Estimates for ideal, clean interfaces

| Crystal | Method | Ideal work of separation [J m-2] |
|---|---|---|
| Pnma SrY2O4(100) on Fm-3m LiI(110) | ML-r2SCAN+rVV10 | 0.5 |
| hexagonal CrSb(10-10) on top of antiperovskite Ti3AlC(100) | ML-r2SCAN+rVV10 | 2.9 |